Surrogate-model predictions

## ZnSe, Zr atom occupying a Zn lattice site paired with an Al atom occupying a Zn lattice site
surrogate HSE06 results
remark: shallow levels aren't counted
transition level ε(+2/+3) measured from the VBM: 1.5 eV

## rutile GeO2 (P42/mnm), Al on Ge's site next to interstitial Co
ML-estimated HSE06 results
binding energy of the complex ((Al_Ge-Co_i)^{+2} formed from Al_Ge^{-1} + Co_i^{+3}, isolated defects minus complex): 1.63 eV